Approximate values from a learned model for real and hypothetical materials.

Co3Ag12Ge (P4/mmm) by ML-DFT-r2SCAN -> plasma frequency 4.6 eV
YHf5 (C2/c, no. 15) by ML-DFT-r2SCAN -> plasma frequency 2.8 eV
Sc4Mg2Si3N3 (C2/c, no. 15) by ML-DFT-r2SCAN -> plasma frequency 2.9 eV
BaMg2Zn2AgAu (Pm, no. 6) by ML-DFT-r2SCAN -> plasma frequency 4.5 eV